Estimates, from a fitted model

For each compound: ML-estimated fundamental band gap [eV]; ML-estimated total thermal conductivity [W/(m K)]; ML-estimated zero-frequency dielectric constant
Te0.1As2Se2.9 | 1.73, 0.96, 17
Zn$_{0.99}$Ge$_{0.01}$S | 3.64, 15.7, 8
CsCoBiSe3 | 0.76, 0.55, 15
Al$_7$O$_{10}$ | 8.97, 35.9, 10
CsZn0.1W1.9O6 | 3.26, 1.81, 23
K$_3$FeAs$_4$ | 0.77, 1.47, 11
La5S7 | 2.35, 2.26, 18
KSnTaTe$_5$ | 0.56, 0.63, 23
SrGa$_2$Te$_3$I | 1.51, 0.79, 11
CdIn$_4$S$_7$ | 2.17, 2.19, 15
GdAgSnSe4 | 1.17, 0.64, 17
Fe$_2$MoO$_6$ | 1.72, 6.2, 29
KNbGe$_3$O$_9$ | 4.13, 1.99, 11
Rb$_2$NaAs$_3$Se$_6$ | 1.85, 0.70, 12
AgSbO$_2$ (Fm$\bar{3}$m, No. 225) | 2.52, 1.31, 14
GeO$_4$SrZn | 4.79, 2.41, 9
AlCdGaCS$_6$ | 3.38, 1.19, 8
SrHgGe0.2Si0.8Se4 | 2.51, 0.51, 14
Na$_2$Dy$_2$B$_2$TeO$_{10}$ (P2$_1$/c, No. 14) | 3.94, 1.89, 13
trititanium tetranitride | 0.89, 7.1, 69
Ge$_{0.001}$C$_{0.999}$ | 5.46, 1945, 5.7
NNb0.05O2SrTa0.95 | 2.13, 4.20, 80
CuBi$_{0.7}$Tm$_{0.3}$P$_2$Se$_6$ | 1.31, 1.32, 15
PrK2Cl5 | 6.18, 0.90, 7.8
AgPS$_2$ | 2.52, 0.72, 11
HgC$_2$I$_9$ | 2.13, 0.70, 7.4
K$_2$Zn$_4$Bi$_4$S$_{11}$ | 1.71, 0.83, 27
YAs$_{0.03}$V$_{0.97}$O$_4$ | 3.74, 9.4, 10
KAlSe$_2$ (R$\bar{3}$m, No. 166) | 3.44, 1.61, 7.8
dipotassium diselenide | 1.70, 1.10, 6.5
CsSi$_5$AsO$_{12}$ | 5.97, 1.93, 6.0
Sb$_{0.6}$Ge$_{0.4}$ (Cmce, No. 64) | 0.36, 8.2, 21